## NaLuP2S6 (space group P-1)
ML-r2SCAN+rVV10 shifted to the HSE06 gap results
ν<sub>d</sub>: 18.0

## Ag<sub>4</sub>HI<sub>5</sub> (space group Cm, no. 8)
ML-r2SCAN shifted to the HSE06 gap + spin-orbit coupling results
ν<sub>d</sub>: 11.0